Estimates for ideal, clean interfaces

## NaCl-type PaAs(100)/pyrite-type PdAs₂(110)
ML-predicted r2SCAN+rVV10 results
work of separation: 1.8 J/m²

## monoclinic SrSiO₃(10-1)/monoclinic SrGeO₃(10-1)
ML-predicted r2SCAN+rVV10 results
work of separation: 1.2 J/m²

## La(001)/YPO₄(100) stack
ML-predicted r2SCAN+rVV10 results
remark: this method failed a lab check: a work of adhesion's change between two substrates
work of separation: 1.1 J/m²

## Cu₃Au(111)/HfC(110) stack
ML-predicted r2SCAN+rVV10 results
remark: this method has passed no lab check, and failed one on pairs that react
work of separation: 3.6 J/m²